# Learned estimates of DFT results for possibly hypothetical materials (not first-principles results)

InPt4Y2La (R-3m) by ML-r2SCAN -> −ε′/ε″ (633 nm) 0.4
SnMnV14 (Cmmm) by ML-r2SCAN -> −ε′/ε″ (633 nm) 0.0
Y2PtSn (Amm2) by ML-r2SCAN -> −ε′/ε″ (633 nm) 0.0
Ga2CoPd6 (P4_2/mnm) by ML-r2SCAN -> −ε′/ε″ (633 nm) 0.4
TaSbN2 (R-3m) by ML-r2SCAN+rVV10 -> −ε′/ε″ (633 nm) 0.7
LaSe2Be5 (Immm) by ML-r2SCAN -> −ε′/ε″ (633 nm) 0.1
AlCo5Sc12 (Immm) by ML-r2SCAN -> −ε′/ε″ (633 nm) 0.1
SrCa8Ir2 (C2/m) by ML-r2SCAN -> −ε′/ε″ (633 nm) 0.5
Cu3RhZn2 (R-3m) by ML-r2SCAN -> −ε′/ε″ (633 nm) 0.4
Ca5SrLa4 (P4/mmm) by ML-r2SCAN -> −ε′/ε″ (633 nm) 0.9
Cu5S2Se2 (C2/m) by ML-r2SCAN -> −ε′/ε″ (633 nm) 0.1
Cu4Nb (P2/m) by ML-r2SCAN -> −ε′/ε″ (633 nm) 0.3
Au9Rh2Zn3Ti6 (Imma) by ML-r2SCAN -> −ε′/ε″ (633 nm) 0.1
Li3La6Sc3Zn4 (I4/mmm) by ML-r2SCAN -> −ε′/ε″ (633 nm) 0.4
HfScCa (P6_3/mmc) by ML-r2SCAN -> −ε′/ε″ (633 nm) 0.2
MgAl6Sn2 (C2/m) by ML-r2SCAN -> −ε′/ε″ (633 nm) 1.6